Estimates, from a fitted model

For each compound: ML-estimated formation enthalpy [eV/at.]; ML-estimated bulk modulus K [GPa]
Na6Te10O33: -1.3 80
Ba3NiN2O: -1.3 55
Li7Hf5: 0.03 47
Na7IN2: -0.43 29
Cs2F8LuY: -4.0 46
Eu2Pt7: -0.71 170
HoH2BrO2: -2.2 59
KMn2O4 (space group Fd-3m): -2.0 90